Properties predicted by machine learning (not simulated directly)

Al2CaN4Si (Pmn21) by ML-r²SCAN → high-frequency dielectric constant ε∞ 4.42
TiRh3 on BAs(001) by ML-r²SCAN → interfacial energy γ 0.71 J/m^2